A fitted model's guesses.

WSnO4 (P2_1/c), N-for-O substitution by an ML model of the study of a defect (r2SCAN+rVV10, against HSE06's band edges) (remark: further charges may be stable) → mid-gap defect formation energy in the most favourable chemical-potential limit 1.56 eV
Sn2Al4Zr6Hf5C6 (P1) by ML-r2SCAN meta-GGA → compression modulus 140 GPa
amorphous Si92Cu8 oxide by ML-r2SCAN with HSE06's shift (remark: a learned potential made the glass; this method failed a lab check) → estimated Tauc gap energy E_T 5.69 eV
Sr5Ca5Zn8Rh2 (P4/mmm) by ML-r2SCAN meta-GGA → shear modulus of elasticity 19.1 GPa
In0.1875Ga0.8125As/GaAs0.3125P0.6875 on Ge(110) by ML-HSE06 + spin-orbit coupling (remark: this method failed a lab check) → valence band offset (In0.1875Ga0.8125As relative to GaAs0.3125P0.6875) 0.32 eV
Pnma SrZnO2(100) on top of R-3m Sr3V2O8(0001) by ML-r2SCAN+rVV10 with HSE06 band edges → valence band offset (SrZnO2 relative to Sr3V2O8) 1.47 eV
Hf(0001)/single-layer PtS2 by ML-r2SCAN+rVV10 → W_ad (unrelaxed) 4.92 J m⁻²
AlGaSb (Al content 87.5%)/MgSe heterostructure on Al0.5Ga0.5As0.25Sb0.75(001) by ML-HSE06 + spin-orbit coupling (remark: this method failed a lab check) → valence band offset (Al0.875Ga0.125Sb relative to MgSe) 2.29 eV
PtTe/single-layer MoTe2 by ML-r2SCAN+rVV10 → W_ad (unrelaxed) 0.35 J m⁻²
Ru3Sc3GeTe2 (10-10) surface (P-62m) by ML-r2SCAN meta-GGA → electron work function 3.60 eV
Al3Cr4GePd7Au (P-6m2) by ML-r2SCAN meta-GGA → formation enthalpy -0.44 eV atom⁻¹
Pnma CuSbS2(001) on top of P-3m1 SrMg2As2(10-11) by ML-r2SCAN+rVV10 with HSE06 band edges → valence band offset (CuSbS2 relative to SrMg2As2) -0.87 eV
IrY4Te2S (P2/m) by ML-HSE06 hybrid DFT → estimated E_g 0.00 eV
PbSnS2 (P21/m) by ML-HSE06+D3 → estimated E_g 1.16 eV
IrRuLa4 (C2/c) by ML-r2SCAN meta-GGA → shear modulus of elasticity 13.9 GPa
Ta2TiScB8 (011) surface (Pmmm) by ML-r2SCAN meta-GGA → surface energy γ 2.92 J m⁻²
MgSnP2 (I-42d), (110) surface by an ML model of the study of adsorption in HSE06 (starting from r2SCAN's structures) → DFT-HSE06 adsorption energy of atomic hydrogen -0.41 eV
Ni (I4/mmm), isolated Hf impurity by ML-r2SCAN meta-GGA → E_sol relative to the pure solute element -1.07 eV
Ca3Ga3N5 (P-1), (111) surface by ML-r2SCAN meta-GGA → valence band maximum below the vacuum level 3.44 eV
Ca2N/single-layer BiOI by ML-r2SCAN+rVV10 with HSE06 band edges (remark: this method failed a lab check) → n-type barrier height -0.73 eV
Pt3Te2 (P-3m1) by ML-r2SCAN meta-GGA → electron-phonon resistivity at 300 K 16.2 μΩ·cm
Fm-3m Xe(100) on top of R-3c Al2O3(01-12) by ML-r2SCAN+rVV10 with HSE06 band edges → valence band offset (Xe relative to Al2O3) -0.21 eV
Ga3AgAs2Se2 (P-4m2), Ca-for-Ag substitution, Δμ at the growth limit of lowest defect ΔH_f by ML-r2SCAN with HSE06 band edges (remark: further charges may be stable) → formation energy (E_F = E_g/2) 1.17 eV
I4/mmm Ca4As2O(001)/Fm-3m LaN(100) interface by ML-r2SCAN+rVV10 (remark: this method failed a lab check) → ideal work of separation (W_sep) 0.85 J m⁻²